# Surrogate-model predictions for materials that may not exist (not calculations)

Task: estimate the ML-r2SCAN+rVV10 result for Ag1 Ca2 P3 Zn2 [P63/mmc].
Answer: shear modulus 46 GPa